{"compound": "Al(SH)S", "space_group": "Pm", "system": "(001) surface", "method": "ML-r2SCAN", "surface formation energy [J m⁻²]": 0.05}
{"compound": "La3Sn4P2", "space_group": "Pca21", "system": "(010) surface", "method": "ML-RPBE", "RPBE-calculated carbon adsorption energy ΔE_C* [eV]": 3.27}
{"compound": "Sc2Zn2Nb", "space_group": "I4/mmm", "method": "ML-r2SCAN", "bulk modulus B_0 [GPa]": 93}
{"compound": "CoSc6AlO12", "space_group": "R-3", "system": "(10-11) surface", "method": "ML-r2SCAN", "IP [eV]": 5.16}